Estimated by a model fitted to DFT

{"compound": "Be(0001) on MoC(10−11) (tungsten carbide structure)", "method": "ML-estimated r2SCAN+rVV10", "remark": "this method has passed no lab check, and failed one on pairs that react", "reversible work per unit area to separate the interface into two free surfaces [J/m^2]": 3.95}
{"compound": "I-4 Ti3Ge(110) on Pm-3n Nb3Pt(110)", "method": "ML-estimated r2SCAN+rVV10", "work per unit area to separate the interface into two free surfaces [J/m^2]": 3.93}